Estimates for ideal, clean interfaces

| Compound | Theory | Work of separation per unit area [J/m2] |
|---|---|---|
| cubic Y₂Ti₂O₇ (110)/orthorhombic Sr₂SnS₄ (100) | ML-predicted r²SCAN+rVV10 | 0.84 |
| cubic Pb (111)/cubic NbN (100) | ML-predicted r²SCAN+rVV10 | 1.07 |